IrGaScO₆ (#163) by ML-DFT-r2SCAN -> vibrational Helmholtz free energy at 50 K 71 meV atom⁻¹
Si₂SbO₅ (#15) by ML-r²SCAN+U and PBEsol+U -> total integrated IR intensity 7738 km/mol
Rh₂Ir₆Mo₂Nb₁₅ (#38) by ML-DFT-r2SCAN -> solar absorptance αs (opaque) 35 %
Tl₂CsF₇ (#65) by ML-DFT-HSE06 -> n_max − n_min 0.03
OsAg₃Ca₆ (#139) by ML-DFT-r2SCAN -> stiffness matrix element C13 26 GPa
Se7CrO16 (Cm) by ML-r²SCAN+U -> TMF 23 K
Ba5Zn3Te6Se2 (P42/mcm) by ML-r²SCAN+rVV10 -> spin-orbit-corrected formation energy per atom -1.6 eV atom⁻¹
GaLa₆Sb₂ (#189) by ML-DFT-r2SCAN -> Debye velocity 2.2 km s⁻¹